Output of a DFT surrogate for materials that may not exist (not simulated directly):

compound, symmetry, case, functional, remark, result
Ti8Rh3Ta19, Cm, -, ML-r2SCAN meta-GGA, -, G 69 GPa
zinc diphosphide, P43212, -, ML-r2SCAN meta-GGA, -, m_h* 0.80 m0
AlMnPa2P4N12, C2/c, -, ML-r2SCAN meta-GGA, -, ε(0) 19.5
TlAlNb2O8, P-3, -, ML-r2SCAN meta-GGA, -, m_h* 4.1 m0
"Nb3Lu electrode on a-HfO2, interfacial oxygen 2 nm⁻²", -, -, ML-r2SCAN meta-GGA, a learned potential made the glass, unrelaxed work of separation 3.69 J m-2
InPtSi2, Cmce, (001)-oriented surface, ML-r2SCAN meta-GGA, -, surface energy 0.91 J m-2
K(110) coating on YAlO3(100), -, -, ML-r²SCAN+rVV10, this method failed a lab check, interfacial work of separation 0.55 J m-2
Ru5Pd2Cu5, Cmmm, -, ML-r2SCAN meta-GGA, -, bulk modulus 212 GPa
CuBa3O2, P63/mmc, -, ML-r2SCAN meta-GGA, -, bulk modulus 37.3 GPa
GeW2O5, C2/c, (100)-oriented surface, ML-r²SCAN+U, -, surface energy 0.79 J m-2
NiAl(110)–single-layer BiOCl interface, -, -, ML-r²SCAN+rVV10, -, unrelaxed work of separation W_sep 0.25 J m-2
monolayer WSSe (Se side down) on Hf(0001), -, -, ML-r²SCAN+rVV10, -, unrelaxed work of separation W_sep 1.66 J m-2
Cd2TeSe, R3m, "holmium substituting for cadmium, optimal growth conditions for forming the defect", ML-r²SCAN+rVV10 with HSE06 band edges, further charges may be stable, defect formation energy at mid-gap 0.80 eV
TiPbBa2O6, Cm, "oxygen self-interstitial, optimal growth conditions for forming the defect", ML-r²SCAN with HSE06 band edges, further charges may be stable, defect formation energy at mid-gap 2.37 eV
Ga3SiTeO8, R3, vacant oxygen site, ML-DD-RSH-CAM, further charges may be stable, (+1/0) donor level above the valence band 1.86 eV
InBa2Sb2F, P42/mcm, (111)-oriented surface, ML-r²SCAN+rVV10, -, valence band maximum below the vacuum level 3.69 eV
niobium oxyphosphate, P-4m2, -, ML-r²SCAN+U, -, G 64 GPa
Ni7InK29O37, P31, -, ML-r2SCAN meta-GGA, -, m_h* 31.4 m0
Ti2Lu2S7, Fd-3m, "(110)-oriented surface, from the bulk band edges", ML-HSE06 hybrid DFT, -, valence band maximum below the vacuum level 6.12 eV
Li2B4N5H, Pnma, Fe on H's site, ML-HSE06 hybrid DFT, further charges may be stable, (+1/0) donor level above the valence band 1.98 eV
Pm-3m TaIr3(110) on P3121 GaPO4(10-10), -, -, ML-r²SCAN+rVV10 with HSE06 band edges, this method failed a lab check, Schottky barrier height for electrons 0.93 eV
crystalline Hf3VN4 electrode on a-SiO2, -, -, ML-r2SCAN meta-GGA, a learned potential made the glass; this method failed a lab check, effective metal work function 4.71 eV
CdTe/Hg0.4375Zn0.5625Te heterojunction on a (001) InAs substrate, -, -, ML-HSE06 + SOC, this method failed a lab check, conduction band lineup (Hg0.4375Zn0.5625Te measured from CdTe) -0.23 eV
Co dissolved in Mo at 650 K, -, -, ML-r2SCAN meta-GGA, -, grain boundary segregation free energy -1.05 eV
fcc Rh(111)/orthorhombic Bi2TeO6(111) contact, -, -, ML-r²SCAN+rVV10 with HSE06 band edges, this method failed a lab check, Schottky barrier height for electrons 0.47 eV
Zr2K2O5, Pnna, -, ML-r2SCAN meta-GGA, -, electronic part of the relative permittivity (ε_el) 3.48
CuZn(110)–single-layer PtSe2 interface, -, -, ML-r²SCAN+rVV10, -, unrelaxed work of separation W_sep 0.92 J m-2
interface between a-Al0.6Ge0.4O1.7 and SiGe, -, -, ML-r²SCAN with hybrid band edges, a learned potential made the glass; this method failed a lab check, conduction-edge offset (Al0.6Ge0.4O1.7 relative to SiGe) 1.27 eV
MoEu2O4, Pbca, -, ML-r²SCAN+U, -, estimated E_gap 0.03 eV
interface between a-P0.7Al0.3O2.2 and InGaP2, -, -, ML-r²SCAN with hybrid band edges, a learned potential made the glass; this method failed a lab check, conduction-edge offset (P0.7Al0.3O2.2 relative to InGaP2) 4.18 eV
Mo, Im-3m, dilute Ge solute, ML-r2SCAN meta-GGA, -, solution energy referenced to the solute's elemental chemical potential -0.04 eV
brownmillerite-type dicalcium aluminate, -, -, ML-r2SCAN meta-GGA, without LO-TO splitting, highest Γ-point phonon frequency 847 cm^-1